The following values are all machine-learning estimates of the named functional's results, rather than calculations or measurements. Some random noise has been added.

Evaluating the interfacial dopant segregation energy for the YGa6/Si(100) interface with a single chlorine interstitial (remark: an idealized interface) with estimated r²SCAN gives -2.39 eV.
The estimated r²SCAN value of the bulk-to-interface segregation energy for germanium occupying one Si site at the interface of Si(111) with an overlayer of YB2 (remark: an idealized interface) is 0.0 eV.
If estimated r²SCAN is used for the MoSi2/Ge(110) heterointerface hosting a single ruthenium interstitial (remark: an idealized interface), the resulting interface segregation energy (lowest-energy interface site minus semiconductor bulk site) is about -2.6 eV.
At the estimated r²SCAN level, the best-site segregation energy (interface minus semiconductor interior) for bismuth on the Si sublattice placed at the Hf5Ge3-on-Si(100) interface (remark: an idealized interface) is -1.5 eV.
The predicted best-site segregation energy (interface minus semiconductor interior) for the Sc/Si(100) heterointerface hosting a single hafnium interstitial (remark: an idealized interface), using estimated r²SCAN, is about -2.0 eV.
When selenium on the Si sublattice at the interface of Si(110) with an overlayer of Pd (remark: an idealized interface) is treated with estimated r²SCAN, the bulk-to-interface transfer energy (dopant energy at the best interface site minus that in the semiconductor) is about -2.24 eV.
